* SrAgP(10-14) (P6<sub>3</sub>/mmc)/BaTiO<sub>3</sub>(11-20) (R3m) interface, coincidence cell 2: ML-r2SCAN+rVV10 (remark: this method failed a lab check) work of separation 0.97 J/m^2
* monoclinic Ca<sub>2</sub>SrB<sub>2</sub>S<sub>6</sub> [C2/m, No. 12]: ML-r2SCAN+rVV10 bulk modulus K 41.0 GPa
* trigonal Mg<sub>4</sub>Al<sub>15</sub>Si<sub>13</sub>N<sub>35</sub> [P3m1, No. 156]: ML-r2SCAN predicted energy band gap 2.91 eV
* Ru(11-20) contact to monolayer HfS<sub>2</sub>: ML-r2SCAN+rVV10 energy per unit area to separate the interface into unrelaxed slabs 2.78 J/m^2
* stack with a mixed oxide of scandium (75%) and technetium (25%) between amorphous SiO<sub>2</sub> and amorphous HfO<sub>2</sub>: ML-r2SCAN (remark: a learned potential made the glass; this method failed a lab check; the HfO2 is largely crystalline) shift in threshold voltage -0.215 V
* NiAg3 on amorphous Al2O3: ML-r2SCAN (remark: a learned potential made the glass; this method failed a lab check) EWF 4.17 eV
* monoclinic Zn<sub>3</sub>TeSe<sub>2</sub> [Cc, No. 9], (33-1) face: ML-r2SCAN+rVV10 ionization potential (IP) 5.74 eV
* film of amorphous InGaO<sub>3</sub> on 4H-SiC: ML-r2SCAN with hybrid band edges (remark: a learned potential made the glass; this method failed a lab check) CBO (InGaO<sub>3</sub> relative to 4H-SiC) -1.85 eV
* amorphous 67ZrO<sub>2</sub>–33SiO<sub>2</sub> (mol%): ML-r2SCAN+rVV10 (remark: a learned potential made the glass) ρ 4.41 g cm⁻³
* monoclinic Zn<sub>7</sub>HgSe<sub>4</sub>S<sub>5</sub> [Pm, No. 6]: ML-r2SCAN heat of formation -0.75 eV per atom
* monoclinic Ca<sub>2</sub>MgRuO<sub>6</sub> [P2<sub>1</sub>/c, No. 14], neutral O vacancy (VO), O-rich: ML-r2SCAN defect formation enthalpy ΔH<sub>f</sub> 1.76 eV
* Si0.9375Sn0.0625/Si0.71875Ge0.28125 on Si0.5Ge0.5(001): ML-HSE06 + spin-orbit coupling (remark: this method failed a lab check) VBO (Si<sub>0.9375</sub>Sn<sub>0.0625</sub> relative to Si<sub>0.71875</sub>Ge<sub>0.28125</sub>) -0.06 eV
* Co<sub>2</sub>MnSi(110) (Fm-3m)/AlAs(110) (F-43m) interface: ML-r2SCAN+rVV10 (remark: this method failed a lab check) work of separation 2.16 J/m^2
* amorphous 61.3Al<sub>2</sub>O<sub>3</sub>–38.7SrO (mol%): ML-r2SCAN with HSE06's shift (remark: a learned potential made the glass; this method failed a lab check) predicted optical band gap (Tauc) 5.36 eV
* Bi in Cu at 450 K: ML-r2SCAN segregation free energy at grain boundaries (ΔF<sub>seg</sub>) -1.05 eV
* cubic MgRh<sub>2</sub>Sn [Fm-3m, No. 225]: ML-PBEsol + spin-orbit coupling electrical resistivity at 300 K 7.6 μΩ-cm
* junction between In<sub>0.25</sub>Ga<sub>0.75</sub>As<sub>0.125</sub>Sb<sub>0.875</sub> and In<sub>x</sub>Ga<sub>1−x</sub>P (x = 0.625), (001) orientation, at the in-plane lattice constant of AlAs: ML-HSE06 + spin-orbit coupling (remark: this method failed a lab check) CBO (In<sub>0.625</sub>Ga<sub>0.375</sub>P relative to In<sub>0.25</sub>Ga<sub>0.75</sub>As<sub>0.125</sub>Sb<sub>0.875</sub>) 0.03 eV
* TiO_x-inserted amorphous SiO<sub>2</sub>/HfO<sub>2</sub> at a cation dose of 10.9×10¹⁴ cm⁻²: ML-r2SCAN (remark: a learned potential made the glass; this method failed a lab check; the HfO2 is largely crystalline) shift in threshold voltage -0.090 V
* Zn(0001)/PbWO<sub>4</sub>(101) (scheelite type): ML-r2SCAN+rVV10 (remark: this method failed a lab check) work of separation 0.45 J/m^2
* Co3PdMg4 [P63/mmc]: ML-r2SCAN bulk modulus K 90 GPa
* LuZr2O4N [Cmcm], (110) surface: ML-r2SCAN E<sub>surf</sub> 1.04 J/m^2
* Ti2Zr2O3 [C2/m], (20-1) surface: ML-r2SCAN electron work function 3.34 eV
* orthorhombic CaCoNaO<sub>4</sub> [Imma, No. 74]: ML-r2SCAN+U (remark: without LO-TO splitting) highest optical phonon frequency at Γ 704 cm-1
* orthorhombic KPt<sub>3</sub>In<sub>5</sub>Ga [Pmmn, No. 59]: ML-r2SCAN+rVV10 shear modulus of elasticity 18.1 GPa